compound  symmetry  system  method  remark  result
cubic GaAs(100)/cubic Si(100) heterojunction, lattice match 2  -  -  ML-r2SCAN+rVV10 with HSE06 band edges  -  valence offset (film less substrate) 0.06 eV
CuPd(110)/zircon-type HfSiO₄(100) stack  -  -  ML-r2SCAN+rVV10  this method failed a lab check  work of separation 1.01 J/m²
GaN(0001)/Hf₂Cu interface  -  -  ML-r2SCAN  -  interface energy -1.13 J/m²
a-SiO₂/a-HfO₂ heterostructure with a ternary oxide interlayer of 75 cation% W and 25 cation% Ca  -  -  ML-r2SCAN  a learned potential made the glass; this method failed a lab check; the HfO2 is largely crystalline  threshold shift -0.373 V
KNbMo₂WO₁₂  P3̄1c  -  ML-HSE06  -  predicted band gap 3.83 eV
P6422 TaSi2(10-10) on R3m GeTe(11-20)  -  -  ML-r2SCAN+rVV10 with HSE06 band edges  this method failed a lab check  electron barrier 0.62 eV
a-Zr₀.₇₇P₀.₂₃O₂.₁₂  -  -  ML-r2SCAN+rVV10  a learned potential made the glass  density 4.71 g/cm³
C₁₃H₁₉NO₂  Cc  (010)-oriented surface, from the bulk band edges  ML-r2SCAN  -  ionization energy 5.30 eV
Tl(0001) on MgSiN2(100) (β-NaFeO2 structure)  -  -  ML-r2SCAN+rVV10 with HSE06 band edges  -  electron barrier 3.26 eV
ilmenite-type CaSnO₃(101̄4) with a fcc Ag(111) overlayer  -  -  ML-r2SCAN+rVV10 with HSE06 band edges  this method failed a lab check  electron barrier 1.40 eV
amorphous Si63Mg25Sr12 oxynitride with 14% N  -  -  an ML model of a learned potential  -  density 2.86 g/cm³
Rh(111)/TaN-terminated ε-Fe2N-type Ta₂N(1̄21̄1) stack  -  -  ML-r2SCAN+rVV10  this method failed a lab check  work of separation 5.09 J/m²
Sr₂RuO₅  P2₁/c  -  ML-HSE06  -  predicted band gap 1.71 eV
amorphous Ga40Y31Al29 oxide  -  -  ML-r2SCAN+rVV10  a learned potential made the glass  Young's modulus 116 GPa
Sr₂BiAlO₆  Fm3̄m  -  ML-r2SCAN  -  electron effective mass 0.266 electron masses
Li2Cd3SiTe3Se2S  Cm  (10-1) surface  ML-r2SCAN+rVV10  -  ionization energy 5.60 eV
Ag(001)/rock salt-type HfC(110) stack  -  -  ML-r2SCAN+rVV10  this method failed a lab check  work of separation 2.54 J/m²
GeMo₂O₅  C2/c  -  ML-r2SCAN  -  bulk modulus 185 GPa
Nb₂Ir₃  C2/m  (100)-oriented surface  ML-r2SCAN  -  adsorption energy of O by r2SCAN -1.57 eV
ZnMgTe (Zn fraction 0.9375)/MgSe heterojunction on GaSb(001)  -  -  ML-HSE06+SOC  this method failed a lab check  hole barrier from the first layer into the second 1.62 eV
rhombohedral Bi₂Te₃(0001) on top of zircon-type HfSiO₄(110)  -  -  ML-r2SCAN+rVV10  this method failed a lab check  work of separation 0.23 J/m²
Ca₄AuSb₃  Fdd2  -  ML-HSE06  -  predicted band gap 0.90 eV
CuFe₂InSe₄  I4̄2m  -  ML-HSE06  -  electronic permittivity 7.32
monolayer MoSSe (S side down) on VSe2  -  -  ML-r2SCAN+rVV10  -  unrelaxed work of separation 0.31 J/m²
Li11ScAl2S8  P-3m1  (0001) surface  ML-r2SCAN  -  ionization energy 2.88 eV
BiHf7Zr8O32  P-42m  -  ML-r2SCAN  -  hole mass 4.6 m_e
YS2  C2/m  -  ML-r2SCAN  -  bulk modulus 66 GPa
Sr2LaScO5  P4/mmm  -  ML-G0W0 with spin-orbit coupling  -  predicted band gap 4.52 eV
Cr in Ti at 550 K  -  -  ML-r2SCAN  -  free energy of segregation to grain boundaries -0.18 eV
SrRh₅Ir₂  Immm  neutral point defect V_Sr, Sr-rich  ML-r2SCAN  -  formation energy 4.27 eV
CsSr3Sn3Cl13  R3  -  ML-r2SCAN  -  formation energy -2.03 eV per atom
amorphous aluminum silicon calcium oxynitride (Si/(Al+Si+Ca) = 0.4, Ca/(Al+Si+Ca) = 0.18, N/(N+O) = 0.4)  -  -  ML-r2SCAN+rVV10  a learned potential made the glass  density 2.93 g/cm³